Predictions of a model fitted to DFT for possibly hypothetical materials:

With ML-r²SCAN, we obtain for Zr4Ti3V6Ni3Bi2 (space group P63/mmc) a R(650 nm) of 56.9 %.
With ML-r²SCAN, we obtain for Co2La8Zn (space group C2/m) a R(650 nm) of 63.5 %.
With ML-r²SCAN, we obtain for Ti2RhCu (space group P4/mmm) a R(650 nm) of 54.5 %.
Calculations on AuPt12Zn3 (space group P4/mmm) with ML-r²SCAN yield a R(650 nm) of 70.3 %.
Calculations on Ca7GeMg9Ru9 (space group Pmc21) with ML-r²SCAN yield a R(650 nm) of 57.1 %.
Calculations on CeNd2P4Y (space group P2/m) with ML-r²SCAN yield a R(650 nm) of 36.0 %.
Calculations on Fe2HfNi (space group I4/mmm) with ML-r²SCAN yield a R(650 nm) of 57.6 %.
With ML-r²SCAN, we obtain for CMgSc2 (space group P63/mmc) a R(650 nm) of 50.0 %.
Calculations on ordered Sn5P1.5Sb1.5 (space group P-62m) with ML-r²SCAN yield a R(650 nm) of 70.9 %.
Calculations on La2In3GaBi (space group P-6m2) with ML-r²SCAN yield a R(650 nm) of 60.2 %.
With ML-r²SCAN, we obtain for CaAgAuAl2 (space group P4/nmm) a R(650 nm) of 71.0 %.
With ML-r²SCAN, we obtain for Dy3FeGe3 (space group C2/m) a R(650 nm) of 44.6 %.
Calculations on Fe4Ge10Mn6Sm5 (space group Cm) with ML-r²SCAN yield a R(650 nm) of 49.4 %.
Calculations on La6GaTe5 (space group C2/m) with ML-r2SCAN+rVV10 yield a R(650 nm) of 29.2 %.
With ML-r²SCAN, we obtain for InNbV2 (space group P4/mmm) a R(650 nm) of 54.8 %.
With ML-r²SCAN, we obtain for Ga3IrPd2Sc3 (space group P-62m) a R(650 nm) of 47.7 %.
Calculations on Cu5Ga6LaSc6Sn (space group Cmmm) with ML-r²SCAN yield a R(650 nm) of 53.4 %.
With ML-r²SCAN, we obtain for Ga6LaPd (space group P4/mmm) a R(650 nm) of 57.6 %.
With ML-r²SCAN, we obtain for Cu5F6Ga (space group Cmmm) a R(650 nm) of 23.5 %.
Calculations on Sr3AgBi2O9 (space group P-3m1) with ML-r²SCAN yield a R(650 nm) of 20.0 %.
With ML-r²SCAN, we obtain for Ge4La3Pd2Ta2 (space group Immm) a R(650 nm) of 47.6 %.
With ML-r²SCAN, we obtain for Au3Ge6Pt4Te3Y4 (space group C2/m) a R(650 nm) of 49.0 %.
With ML-r²SCAN, we obtain for AuInLaPd (space group R3m) a R(650 nm) of 56.7 %.
With ML-r²SCAN, we obtain for Co14IrNi (space group P4/mmm) a R(650 nm) of 65.4 %.